CdBr2 in P4_2/mnm, #136 by ML-HSE06 → estimated E_g^dir 3.47 eV
Sr2HfInGa3ReN9 in Pnma, #62 by ML-r2SCAN → estimated E_g^dir 1.98 eV
Cs2Rb4Si3Te3Se6 in C2/m by ML-HSE06 → estimated E_g^dir 2.85 eV
Y2Po3 in P-1 by ML-r²SCAN+rVV10 → estimated E_g^dir 1.10 eV
KBaTaS4 in P21/m by ML-r²SCAN+rVV10 → estimated E_g^dir 2.91 eV
CsK3Ag2As2 in Pm, #6 by ML-r²SCAN+rVV10 → estimated E_g^dir 1.39 eV
RbPbIBr2 in P4/mbm, #127 by ML-HSE06 → estimated E_g^dir 2.40 eV
CrSb2O8 in C2/c by ML-r2SCAN → estimated E_g^dir 1.71 eV
PbV2(P2O7)2 in P-1, #2 by ML-HSE06 → estimated E_g^dir 3.18 eV
C22H26Br2P2O2 in P-1, #2 by ML-r²SCAN+rVV10 → estimated E_g^dir 3.57 eV
CaNp2Cd2Hg5O14 in F222 by ML-HSE06 → estimated E_g^dir 2.97 eV
MgFeP4S12 in C2/c, #15 by ML-HSE06 → estimated E_g^dir 2.50 eV
Na2AlIO6 in Fm-3m, #225 by ML-HSE06 → estimated E_g^dir 3.03 eV
TlLaTe4 in P4/nbm by ML-r²SCANh → estimated E_g^dir 1.64 eV
La2Ga2Si4S3O9 in P-3m1, #164 by ML-r2SCAN → estimated E_g^dir 3.21 eV
Ca2B5O9Cl in Pnn2, #34 by ML-r2SCAN → estimated E_g^dir 6.44 eV